Surrogate-model predictions

ML-estimated HSE06 run on zircon-type HfSiO4, single P atom replacing Si directly beside substitutional Mg on the Si site finished: binding energy of the neutral pair = 5.77 eV
estimated HSE06 run on α-quartz SiO2 (space group P3221), complex of Cd at a site normally held by Si and one Mg atom in place of a host Si atom at nearest-neighbour separation finished: binding energy with pair and constituents neutral = 3.23 eV
ML-estimated HSE06 run on bixbyite Y2O3, La on Y's site next to Se on O's site (remark: shallow levels aren't counted) finished: transition level below conduction band (-1/-2) = 0.13 eV
ML-predicted HSE06 run on monoclinic HfO2, Ba in place of one Hf atom next to a N interstitial finished: binding energy of the 0 complex = 1.86 eV